Estimated by a model fitted to DFT

alpha-quartz SiO2 (P3221), Re on Si's site next to interstitial vanadium (V, which isn't a vacancy)
functional: estimated HSE06
binding energy of the complex for Re_{Si}⁺ + vanadiumᵢ²⁺ -> (Re_{Si}–vanadiumᵢ)³⁺ (energy released on pairing): -1.44 eV